These calculated values have been blurred a little, so none is exact

- gallium mononitride, pair made of a Sn substitutional on Ga and a Li substitutional on Ga (Sn_{Ga}–Li_{Ga}): approximate HSE06 complex binding energy for neutral pair from neutral constituents (positive means attraction) 3.07 eV
- ferroelectric orthorhombic hafnium(IV) oxide, pair made of a Sr substitutional on Hf and a Mg substitutional on Hf (Sr_{Hf}–Mg_{Hf}): approximate HSE06 complex binding energy for (Mg_{Hf}–Sr_{Hf})[-4] from Mg_{Hf}[-2] + Sr_{Hf}[-2] (positive means attraction) -1.23 eV
- α-Al2O3 [R-3c], C on O's site next to Ge on Al's site: approximate HSE06 complex binding energy for (C_{O}–Ge_{Al})[-1] from C_{O}[-2] + Ge_{Al}[+1] (positive means attraction) 3.22 eV
- wurtzite AlN [P63mc], C on N's site next to Sc on Al's site: approximate HSE06 complex binding energy for (C_{N}–Sc_{Al})[-1] from C_{N}[-1] + Sc_{Al}[0] (positive means attraction) -0.06 eV
- elemental silicon, pair made of a substitutional Zn atom and a substitutional Se atom (Zn_{Si}–Se_{Si}): approximate HSE06 donor level (0/+1) below E_c 1.24 eV
- h-boron nitride, pair made of a C substitutional on N and a C substitutional on N (C_{N}–C_{N}): approximate HSE06 complex binding energy for neutral pair from neutral constituents (positive means attraction) -0.06 eV
- 2H-tungsten(IV) selenide, pair made of a Ta substitutional on W and a P substitutional on Se (Ta_{W}–P_{Se}): approximate HSE06 complex binding energy for (P_{Se}–Ta_{W})[-1] from P_{Se}[0] + Ta_{W}[-1] (positive means attraction) 0.05 eV
- β-trisilicon tetranitride, migration of the Ge interstitial, q = +2: approximate r2SCAN migration barrier along [0 0 1] 0.09 eV
- hafnium zirconate [Pc], pair made of a Si substitutional on Hf and a C substitutional on O (Si_{Hf}–C_{O}), ordered alloy: approximate HSE06 double donor level (+1/+2) below E_c 2.22 eV
- orthorhombic disilicon dinitride oxide, migration of the Cr interstitial, q = +1, unpaired electrons: 5: approximate r2SCAN migration barrier along [0 0 1] 0.41 eV
- low quartz (silicon(IV) oxide), pair made of a Sn substitutional on Si and a P substitutional on Si (Sn_{Si}–P_{Si}): approximate HSE06 complex binding energy for (P_{Si}–Sn_{Si})[+1] from P_{Si}[+1] + Sn_{Si}[0] (positive means attraction) 0.88 eV
- molybdenite (moly disulfide) [P63/mmc], pair made of a P substitutional on S and a Nb substitutional on Mo (P_{S}–Nb_{Mo}): approximate HSE06 complex binding energy for (Nb_{Mo}–P_{S})[-2] from Nb_{Mo}[-1] + P_{S}[-1] (positive means attraction) -0.42 eV
- baddeleyite (zirconium(IV) oxide), pair made of a N substitutional on O and an Al substitutional on Zr (N_{O}–Al_{Zr}): approximate HSE06 (remark: the host may rearrange around Al_Zr–N_O(0)) transition level (-2/0) above E_v 2.47 eV
- hafnon (hafnium(IV) silicate), pair made of a La substitutional on Hf and a B substitutional on Si (La_{Hf}–B_{Si}): approximate HSE06 complex binding energy for (B_{Si}–La_{Hf})[-1] from B_{Si}[0] + La_{Hf}[-1] (positive means attraction) 0.08 eV
- 4H-carborundum, pair made of an O substitutional on C and a B substitutional on Si (O_{C}–B_{Si}): approximate HSE06 complex binding energy for E_F at midgap (positive means attraction) 2.55 eV
- beta-Ga2O3 [C2/m], Al on Ga's site next to Zn on Ga's site: approximate HSE06 complex binding energy for (Al_{Ga}–Zn_{Ga})[-1] from Al_{Ga}[0] + Zn_{Ga}[-1] (positive means attraction) 0.67 eV
- germanium, pair made of F at an interstitial site and a substitutional B atom (F_{i}–B_{Ge}): approximate HSE06 complex binding energy for neutral pair from neutral constituents (positive means attraction) 1.22 eV
- bixbyite diindium trioxide, pair made of a N substitutional on O and a Mg substitutional on In (N_{O}–Mg_{In}): approximate HSE06 transition level (-1/+1) above E_v 2.53 eV
- bixbyite scandium sesquioxide, pair made of a Zr substitutional on Sc and a N substitutional on O (Zr_{Sc}–N_{O}): approximate HSE06 complex binding energy for (N_{O}–Zr_{Sc})[+1] from N_{O}[0] + Zr_{Sc}[+1] (positive means attraction) -0.23 eV
- gallium monoarsenide, pair made of a Si substitutional on As and a B substitutional on Ga (Si_{As}–B_{Ga}): approximate HSE06 (remark: B_Ga–Si_As(-1) can rearrange into a lower defect) complex binding energy for (B_{Ga}–Si_{As})[-1] from B_{Ga}[0] + Si_{As}[-1] (positive means attraction) 0.44 eV
- rhombohedral lanthanum aluminium oxide [R-3c], pair made of an Al-site vacancy and a Hf substitutional on Al (V_{Al}–Hf_{Al}): approximate HSE06 (remark: the host may rearrange around Hf_Al–v_Al(+1)) transition level (-2/+1) above E_v 0.79 eV
- aluminium arsenide, pair made of a C substitutional on As and a Be substitutional on Al (C_{As}–Be_{Al}): approximate HSE06 (remark: Be_Al–C_As(0) may not be converged) complex binding energy for neutral pair from neutral constituents (positive means attraction) -0.07 eV
- indium gallium zinc oxide [P2/m], pair made of a W substitutional on In and a Ga-on-Zn antisite defect (W_{In}–Ga_{Zn}), ordered alloy: approximate HSE06 complex binding energy for (Ga_{Zn}–W_{In})[+3] from Ga_{Zn}[+1] + W_{In}[+2] (positive means attraction) -0.48 eV
- wolfram, migration of the H interstitial: approximate r2SCAN three-dimensional migration energy 0.08 eV
- bromellite (beryllium monoxide), beryllium divacancy (V_{Be}–V_{Be}): approximate HSE06 (remark: v_Be–v_Be(-4) may not be converged; v_Be–v_Be can rearrange into a lower defect) complex binding energy for (V_{Be}–V_{Be})[-4] from V_{Be}[-2] + V_{Be}[-2] (positive means attraction) -2.37 eV
- indium monophosphide, pair made of a Si substitutional on In and a Se substitutional on P (Si_{In}–Se_{P}): approximate HSE06 (remark: at or just beyond a band edge in HSE06) transition level (0/+2) above E_v 1.21 eV
- hexagonal lanthanum sesquioxide, migration of the Al interstitial, q = +3: approximate r2SCAN (remark: The lowest form distorts the whole of the smaller supercell, so paths through it had only the larger one's lighter search; The lowest form's or the saddle's largest moves, in the smaller cell and then in HSE06, add up to over 0.8 Å, so HSE06's value is less sure) E_m in the (0 0 1) plane 0.86 eV
- ZnSe [F-43m], Zr migration by the interstitial mechanism, zinc-blende, charge +2, unpaired electrons: 2: approximate r2SCAN (remark: The search reached its limit of time before it had tried every likely hop, so a lower path is likelier than usual; If the spin changes on the way, to 0 unpaired electrons, the barrier in r2SCAN could be as low as 0.74 eV; If the spin changes on the way, to 0 unpaired electrons, the barrier in HSE06 could be as low as 0.90 eV) three-dimensional migration energy 0.96 eV
- Y2O3 [Ia-3], Ge migration by the interstitial mechanism, bixbyite, charge +4: approximate r2SCAN three-dimensional migration energy 2.17 eV
- cubic diamond (carbon), pair made of a substitutional Be atom and a substitutional Be atom (Be_{C}–Be_{C}): approximate HSE06 complex binding energy for E_F at midgap (positive means attraction) 1.7 eV
- orthorhombic yttrium(III) fluoride, migration of the Zr interstitial, q = +2, unpaired electrons: 2: approximate HSE06 (remark: If the spin changes on the way, to 0 unpaired electrons, the barrier in r2SCAN could be as low as 1.15 eV, or lower if opposite spins part; If the spin changes on the way, to 0 unpaired electrons, the barrier in HSE06 could be as low as 1.09 eV, or lower if opposite spins part) migration barrier along [0 1 0] 1.37 eV
- alpha-quartz GeO2 [P3121], Al on Ge's site next to Hf on Ge's site: approximate HSE06 (remark: the host may rearrange around Al_Ge–Hf_Ge(+1)) donor level (0/+1) above E_v 0.94 eV